Machine-learning estimates, not calculations

With ML-HSE06, we obtain for the Sr-Ti pair (SrHf–TiHf) in HZO (HfZrO4) (space group Pc, no. 7) (alloy in an ordered configuration) (remark: shallow levels aren't counted) a (3-/4-) charge transition level above the VBM of 5.45 eV.
With estimated HSE06, we obtain for the Lu-Sn pair (LuHf–SnHf) in baddeleyite-type hafnium oxide (remark: shallow levels aren't counted) a (0/-) charge transition level above the VBM of 0.58 eV.
With estimated HSE06, we obtain for In on Zr's site next to interstitial Ni in monoclinic ZrO2 (space group P21/c) (remark: shallow levels aren't counted) a (0/-) charge transition level above the VBM of 3.42 eV.
Calculations on Si on N's site next to Te on N's site in β-Si3N4 (space group P63/m) with surrogate HSE06 (remark: shallow levels aren't counted) yield a (3+/2+) charge transition level above the VBM of 0.06 eV.